a SrCu<sub>8</sub>Sn<sub>7</sub>SbP<sub>7</sub>(114) slab (#115) was studied in ML-r2SCAN, where its work function Φ equals 4.47 eV. Within ML-r2SCAN, a ScPd<sub>3</sub>(111) slab (#221) is found to have a work function Φ of 4.42 eV. Within ML-r2SCAN, the (001) surface of HgAu2In4Te8 (P-42m) is found to have a work function Φ of 4.91 eV. Within ML-r2SCAN+rVV10, the (10-110) surface of Si2Te3 (R-3m) is found to have a work function Φ of 4.79 eV. Within ML-r2SCAN, a Ta<sub>4</sub>Ga<sub>9</sub>Si<sub>3</sub>W<sub>16</sub>(103) slab (#81) is found to have a work function Φ of 4.43 eV. a Nb<sub>3</sub>GaAl<sub>8</sub>(011) slab (#71) was studied in ML-r2SCAN, where its work function Φ equals 4.34 eV. a PrPt<sub>8</sub>P<sub>2</sub>(001) slab (#12) was studied in ML-r2SCAN, where its work function Φ equals 5.09 eV. The (01-18) surface of Fe9Ge (R-3m) was studied in ML-r2SCAN, where its work function Φ equals 4.64 eV.